Estimates from a network trained on simulations for real and hypothetical materials.

[ML-r²SCAN+rVV10 with HSE06 band edges] P-3m1 TiTe2(0001) on C2/m AlNbO4(110) (remark: this method failed a lab check): φBn = 2.16 eV
[ML-r²SCAN+rVV10] Pb(100)/SnSe monolayer junction: unrelaxed interfacial cleavage energy = 0.48 J/m2
[an ML model of the study of adsorption in HSE06 (starting from r²SCAN's structures)] Mg₂Ti₂N₃ (311̄) (C2/m, No. 12): HSE06 adsorption energy of H = -0.77 eV
[ML-r²SCAN] amorphous Ta58Co42 oxynitride with 50% N (remark: a learned potential made the glass): static k value = 23.0
[ML-r²SCAN+rVV10] V₂C(111)/SiC₂N₄(100) interface (remark: this method failed a lab check): interface separation energy = 2.44 J/m2
[ML-r²SCAN with HSE06 band edges] half-Heusler ZrCoBi, lead-on-bismuth substitution (remark: further charges may be stable): (-/0) charge transition level above the VBM = 0.06 eV
[ML-r²SCAN with HSE06 band edges] CsBiS2 (R-3m), interstitial Cs, in the growth that favours it most (remark: further charges may be stable): E_form (EF at midgap) = 2.51 eV
[ML-r²SCAN] Sc₁₃Co₃Sb₄P (Pnma, No. 62): predicted band-gap energy = 0.00 eV
[ML-r²SCAN+rVV10 with HSE06 band edges] Rh(001)/TiO2-terminated cubic perovskite-type BaTiO₃(001) stack: φBn = 0.39 eV
[ML-r²SCAN+rVV10 with HSE06 band edges] Ca₃VN₃(100)/RbTbSe₂(101̄4) (remark: 4f levels left out): valence band offset (Ca₃VN₃ relative to RbTbSe₂) = 1.06 eV
[ML-HSE] Te (P3121), interstitial Cu (remark: further charges may be stable): (0/+) charge transition level above the VBM = 0.62 eV
[ML-r²SCAN+rVV10 with HSE06 band edges] tetragonal GeO₂(100)/K₂S₃(110): valence band offset (GeO₂ relative to K₂S₃) = -3.14 eV